Surrogate-model predictions for known or invented materials

With ML-r2SCAN+rVV10, we obtain for GeI2 (R-3m) a formation energy per atom of -0.33 eV atom⁻¹.